Estimates, from a fitted model

RT ML-estimated fundamental band gap of Cu2Si0.85Sn0.15S3: 2.1 eV
RT ML-estimated fundamental band gap of TePb2Se0.92Zn0.08: 0.44 eV
RT ML-estimated fundamental band gap of In1.5Ga0.5PbS5: 2.0 eV
RT ML-estimated fundamental band gap of orthorhombic Cd1 Dy2 Te4 [Pnma]: 1.0 eV
RT ML-estimated fundamental band gap of CdTe0.58Se0.42: 1.2 eV
RT ML-estimated fundamental band gap of Au0.57Bi0.43Br: 2.0 eV
RT ML-estimated fundamental band gap of CI3.3Br0.7: 1.9 eV
RT ML-estimated fundamental band gap of Cd0.23Zn0.92In1.7Sn0.15O4: 3.2 eV
RT ML-estimated fundamental band gap of Se6 Si2 Tl4 Zn1: 1.6 eV
RT ML-estimated fundamental band gap of Ag2 Ca1 Se8 Sn3: 0.9 eV
RT ML-estimated fundamental band gap of cubic Pb3P2S6.8Se1.2 [P213]: 2.0 eV
RT ML-estimated fundamental band gap of AlSb0.3As0.7: 1.7 eV
RT ML-estimated fundamental band gap of CsRb2WF6: 3.0 eV
RT ML-estimated fundamental band gap of HfTe0.08Se1.92: 1.1 eV
RT ML-estimated fundamental band gap of Zr0.77Ti0.23S3: 2.0 eV
RT ML-estimated fundamental band gap of La2Ga0.33Sb0.96Bi0.04S5: 1.6 eV